Machine-learning estimates, not calculations

| Formula | Symmetry | Case | Functional | Remark | Result |
|---|---|---|---|---|---|
| m-HfO2 | - | scandium-molybdenum pair (Sc_Hf–Mo_Hf) | surrogate HSE06 | shallow levels aren't counted | transition level above valence band (0/-1) 3.48 eV |
| alpha-Al2O3 | R-3c | Cu on Al's site next to N on O's site | ML-HSE06 | shallow levels aren't counted | transition level above valence band (-1/-2) 3.67 eV |
| HfZrO4 | Pc | C on Hf's site next to F on O's site, an ordered alloy | ML-HSE06 | shallow levels aren't counted | transition level above valence band (-1/-3) 4.74 eV |
| Si | - | oxygen-manganese pair (O_i–Mn_i) | ML-estimated HSE06 | - | binding energy (positive if they attract) (between neutral defects) 0.65 eV |
| GaN | - | arsenic-aluminum pair (As_Ga–Al_Ga) | ML-estimated HSE06 | - | binding energy (positive if they attract) (between neutral defects) 0.06 eV |
| β-Ga2O3 | C2/m | Ag on Ga's site next to Ca on Ga's site | estimated HSE06 | - | binding energy (positive if they attract) (Ag_Ga(-1) + Ca_Ga(-1) → Ag_Ga–Ca_Ga(-2)) -0.15 eV |
| 3C-SiC | F-43m, #216 | vacancy-indium pair (V_C–In_Si) | ML-predicted HSE06 | - | binding energy (positive if they attract) (In_Si(-1) + v_C(+1) → In_Si–v_C(0)) 2.33 eV |
| α-quartz SiO2 | P3221, #154 | chromium-copper pair (Cr_i–Cu_Si) | surrogate HSE06 | - | binding energy (positive if they attract) (between neutral defects) 7.18 eV |